Estimated by a model fitted to DFT

Formula  Theory  Remark  Ideal work of separation [J/m^2]
TiAl$_3$(112) [I4/mmm]/GeSe(001) [Pnma]  ML-predicted r²SCAN+rVV10  this method failed a lab check: work of separation  1.11
CaSnO$_3$(001)/Sr(111) interface  ML-predicted r²SCAN+rVV10  this method failed a lab check: a work of adhesion's change between two substrates  2.35
HfO$_2$(110) [Fm$\bar{3}$m]/SrZn$_2$As$_2$(0001) [P$\bar{3}$m1]  ML-predicted r²SCAN+rVV10  -  1.19
NbIr$_3$(111) [Pm$\bar{3}$m]/MoO$_2$(010) [P2$_1$/c]  ML-predicted r²SCAN+rVV10  -  2.82
ThRh$_3$(110) [Pm$\bar{3}$m]/WSe$_2$(0001) [P6$_3$/mmc]  ML-predicted r²SCAN+rVV10  this method failed a lab check: work of separation  1.52
TaN-ended ε-TaN-type TaN(11$\bar{2}$1)/Ti(0001) interface  ML-predicted r²SCAN+rVV10  this method has passed no lab check, and failed one on pairs that react  4.34
Pb(100) [Fm$\bar{3}$m]/MgWO$_4$(110) [P2/c]  ML-predicted r²SCAN+rVV10  this method failed a lab check: work of separation  0.39
MoO$_2$(100) [P4$_2$/mnm]/PdGa(100) [P2$_1$3]  ML-predicted r²SCAN+rVV10  -  0.99